Surrogate-model predictions

Pb (111)/MoSi-terminated Mo<sub>3</sub>Si (001) by surrogate r²SCAN+rVV10 (remark: this method has passed no lab check, and failed one on pairs that react) -> interface separation energy 1.8 J/m²
I41/a BaWO4(001) on P-43m Cu3VSe4(100) by surrogate r²SCAN+rVV10 -> work of separation per unit area 0.6 J/m²
P4/nmm ZrSiS(001) on Pm-3m SrTiO3(100) by surrogate r²SCAN+rVV10 (remark: this method failed a lab check: work of separation) -> work of separation per unit area 0.6 J/m²
orthorhombic Ni<sub>2</sub>Si (001)/cubic V<sub>3</sub>Sb (100) by surrogate r²SCAN+rVV10 -> work of separation per unit area 4.2 J/m²
hexagonal LaGa<sub>2</sub> (10-11)/monoclinic HfS<sub>3</sub> (001) by surrogate r²SCAN+rVV10 (remark: this method failed a lab check: work of separation) -> work of separation per unit area 1 J/m²
hexagonal BaAg<sub>5</sub> (11-21)/hexagonal Ru (0001) by surrogate r²SCAN+rVV10 -> work of separation per unit area 2.6 J/m²
orthorhombic Si<sub>2</sub>CN<sub>4</sub> (100)/cubic RuGe (110) by surrogate r²SCAN+rVV10 -> work of separation per unit area 1.3 J/m²
hexagonal CuS (0001)/CrSi2-type NbGe<sub>2</sub> (10-10) by surrogate r²SCAN+rVV10 -> work of separation per unit area 2.1 J/m²
rhombohedral CaSnF<sub>6</sub> (01-12)/layered hexagonal MgMoN<sub>2</sub> (10-10) by surrogate r²SCAN+rVV10 -> work of separation per unit area 1.4 J/m²
P-3m1 Co2AlSi2(0001) on I4/mmm In(001) by surrogate r²SCAN+rVV10 -> work of separation per unit area 1.7 J/m²
orthorhombic AlInN<sub>2</sub> (010) [wurtzite (10-10)]/tetragonal PtS (110) by surrogate r²SCAN+rVV10 -> work of separation per unit area 1.5 J/m²
cubic ScPt<sub>3</sub> (110)/cubic BaO (100) by surrogate r²SCAN+rVV10 (remark: this method failed a lab check: work of separation) -> work of separation per unit area 1.8 J/m²
cubic YP (100)/orthorhombic NiSi (001) by surrogate r²SCAN+rVV10 -> work of separation per unit area 1.7 J/m²
antifluorite Ir<sub>2</sub>P (100)/cubic YZn (100) by surrogate r²SCAN+rVV10 -> work of separation per unit area 4.7 J/m²
I41md NbP(101) on P4/mmm FePt(001) by surrogate r²SCAN+rVV10 -> work of separation per unit area 4.2 J/m²
cubic TaN (100)/tetragonal K<sub>2</sub>PdCl<sub>4</sub> (001) by surrogate r²SCAN+rVV10 (remark: this method failed a lab check: work of separation) -> work of separation per unit area 1.1 J/m²
monoclinic Ta<sub>2</sub>Se<sub>3</sub> (10-1)/monoclinic Pd<sub>7</sub>Se<sub>2</sub> (100) by surrogate r²SCAN+rVV10 -> work of separation per unit area 1.1 J/m²
P-1 HfZrO4(101) [baddeleyite (-101)] on R-3m TlErS2(0001) by surrogate r²SCAN+rVV10 -> work of separation per unit area 0.3 J/m²
cubic Co<sub>2</sub>MnGa (110)/hexagonal ZrB<sub>2</sub> (10-11) by surrogate r²SCAN+rVV10 -> work of separation per unit area 3.9 J/m²
cubic YPt<sub>3</sub> (110)/tetragonal AlInAs<sub>2</sub> (100) [zincblende (110)] by surrogate r²SCAN+rVV10 (remark: this method failed a lab check: work of separation) -> work of separation per unit area 3 J/m²
Pnma PtGe(001) on Cmcm CrB(021) by surrogate r²SCAN+rVV10 -> work of separation per unit area 3.6 J/m²
body-centered cubic K (110)/orthorhombic Na<sub>2</sub>PtO<sub>2</sub> (011) by surrogate r²SCAN+rVV10 (remark: this method failed a lab check: work of separation) -> work of separation per unit area 0.3 J/m²
Fd-3m ZrMo2(100) on Fm-3m Ni(100) by surrogate r²SCAN+rVV10 -> work of separation per unit area 4.7 J/m²
P4/mmm TaRu(111) on P42/mnm CrO2(101) by surrogate r²SCAN+rVV10 -> work of separation per unit area 3.7 J/m²
hexagonal Be (0001)/cubic NbC (100) by surrogate r²SCAN+rVV10 -> work of separation per unit area 2.2 J/m²
face-centered cubic Al (110)/cubic Co<sub>2</sub>MnSi (111) by surrogate r²SCAN+rVV10 -> work of separation per unit area 4.3 J/m²
tetragonal Ti<sub>5</sub>Si<sub>4</sub> (001)/cubic GeTe (100) by surrogate r²SCAN+rVV10 (remark: this method failed a lab check: work of separation) -> work of separation per unit area 2.2 J/m²
face-centered cubic Al (100)/cubic ZnTe (100) by surrogate r²SCAN+rVV10 (remark: this method failed a lab check: work of separation) -> work of separation per unit area 0.7 J/m²
Im-3m W(110) on Pnnm OsP2(010) by surrogate r²SCAN+rVV10 (remark: this method failed a lab check: work of separation) -> work of separation per unit area 4.5 J/m²
TiSi<sub>2</sub> (010) [Cmcm]/cubic RuGe (110) by surrogate r²SCAN+rVV10 (remark: this method failed a lab check: work of separation) -> work of separation per unit area 3.1 J/m²
Pnma Ni3B(001) on Pnnm NiSb2(010) by surrogate r²SCAN+rVV10 -> work of separation per unit area 2.9 J/m²
cubic LaPb<sub>3</sub> (100)/defect chalcopyrite ZnAl<sub>2</sub>Se<sub>4</sub> (100) by surrogate r²SCAN+rVV10 (remark: this method failed a lab check: work of separation) -> work of separation per unit area 0.6 J/m²